Estimated by a model fitted to DFT

Within estimated HSE06, Li on Zr's site next to Y on Zr's site in baddeleyite (ZrO2) is found to have a binding energy with pair and constituents neutral of 1.25 eV.
As on O's site next to Ga on Sn's site in cassiterite (SnO2) was studied in estimated HSE06 (remark: shallow levels aren't counted), where its position of the +4/+2 level above the VBM equals 1.4 eV.
Within ML-HSE06, the 1NN complex of As at a site normally held by O with a vacant Si site in α-quartz SiO2 (P3221) is found to have a fixed-charge binding energy (q = +1) of 8.79 eV.
Zr on Si's site next to interstitial C in beta-Si3N4 was studied in estimated HSE06, where its binding energy (positive if they attract) (between neutral defects) equals 0.82 eV.
Ag on Ge's site next to Be on Ge's site in alpha-quartz GeO2 (P3121) was studied in surrogate HSE06 (remark: shallow levels aren't counted), where its energy of the -1/-2 transition above the valence band top equals 3.17 eV.
A nearest-neighbor pair of interstitial Cu and a Ba atom occupying a Hf site in ferroelectric orthorhombic HfO2 was studied in surrogate HSE06, where its pair binding energy at total charge -1 equals 0.66 eV.
Diffusing Mn interstitials [+3] in Sc2O3 (bixbyite) was studied in ML-r2SCAN, where its rate-limiting migration barrier equals 1.26 eV.
Within estimated HSE06, a Mg_Al substitution beside Fe at an Al site in alpha-Al2O3 (R-3c) (remark: shallow levels aren't counted) is found to have a -2/-3 level relative to the VBM of 7.99 eV.
One Ag atom in place of a host Al atom and substitutional B on the Al site on neighbouring sites in w-AlN was studied in estimated HSE06 (remark: shallow levels aren't counted), where its CBM-referenced depth of ε(+2/+1) equals 5.58 eV.
Migration of interstitial F in SrTiO3 (I4/mcm) (tetragonal, charge +1) was studied in ML-predicted r2SCAN, where its migration barrier equals 1.9 eV.
Within ML-estimated HSE06, a complex of Mg at a Ga site and Mo at a Ga site in β-Ga2O3 is found to have a neutral-state association energy of 2.84 eV.
Within estimated HSE06, a complex of a single Be atom replacing W and the Mo-on-W substitution at nearest-neighbour separation in 2H-WS2 (remark: shallow levels aren't counted) is found to have a transition level for -1/-2 relative to the VBM of 0.66 eV.